scandium (0001) bonded to strontium fluoride (110)
functional: ML-r²SCAN+rVV10
remark: this method failed a lab check
interfacial cleavage energy: 0.9 J m⁻²

copper (001) bonded to magnesium oxide (001)
functional: ML-r²SCAN+rVV10
remark: this method failed a lab check
interfacial cleavage energy: 0.8 J m⁻²